These calculated values have been blurred a little, so none is exact

When In at a site normally held by Ga immediately neighbouring a vacancy on the O sublattice in beta-Ga2O3 is calculated with approximate HSE06, the transition level for +2/0 relative to the VBM is 2.39 eV.
We ran approximate HSE06 on the Zr-on-La substitution as a nearest neighbour of the H interstitial in hexagonal La2O3 and found that its ε(0/-2) above the valence band maximum is 4.85 eV.
We ran approximate HSE06 on C on the O site next to La in place of one Hf atom in Hf0.5Zr0.5O2 in hafnia's polar orthorhombic form, with Hf and Zr in alternate (001) planes and found that its energy of the +1/-1 transition above the valence band top is 2.88 eV.
We ran approximate HSE06 on the Ti_Hf-O_i pair in polar orthorhombic HfO2 and found that its ε(-2/-3) referenced to the valence band edge is 4.11 eV.